Estimated by a model fitted to DFT

compound & space group & system & theory & remark & result \\
\hline
β-Ga2O3 & - & nearest-neighbor pair of substitutional Mo on the Ga sublattice and a Hf atom occupying a Ga site & surrogate HSE06 & shallow levels aren't counted & location of ε(+3/+2) above the valence band edge 1.69 eV \\
wurtzite AlN & P63mc & Ge occupying one Al site in the first coordination shell of the Ni_i defect & ML-estimated HSE06 & - & binding energy associated with Ge_Al(-1) + Ni_i(0) → Ge_Al–Ni_i(-1) 0.8 eV \\
4H-SiC & - & Cr atom occupying a Si site next to a Co interstitial & ML-estimated HSE06 & shallow levels aren't counted & transition level for +1/0 relative to the VBM 1.62 eV \\
α-quartz SiO2 & - & carbon atom occupying an oxygen site next to an I_O substitution & ML-HSE06 & - & stabilization energy of the pair in C_O(+1) + I_O(+1) → C_O–I_O(+2) 1.01 eV \\